Surrogate-model predictions

Compound; Theory; Remark; Work of separation [J/m²]
Pt3Sn(111)/N-terminated Ta2N(−12−11); ML-estimated r2SCAN+rVV10; this method has passed no lab check, and failed one on pairs that react; 3.2